Please note that all values here are machine-learned estimates of the indicated method's results, not actual calculations or measurements. Some random noise has been added.

ML-estimated HSE06 puts the pairing energy (neutral defects, isolated defects minus complex) for a nearest-neighbor B_i–Na_La pair in A-La2O3 at 6.6 eV.
The ML-estimated HSE06 value of the binding energy (positive if they attract) (between neutral defects) for beryllium replacing germanium neighboring vanadium at an interstitial site in rutile GeO2 is about 6.8 eV.
For the E_bind for neutral pair from neutral constituents (> 0 is attractive) of Cd on Sr's site next to interstitial Al in tetragonal SrTiO3 (I4/mcm), ML-estimated HSE06 yields 2.5 eV.
The pairing energy (neutral pair from neutral constituents, > 0 is attractive) obtained with ML-estimated HSE06 for the N-Zn pair (N_O–Zn_i) in rutile (TiO2) is 2.8 eV.
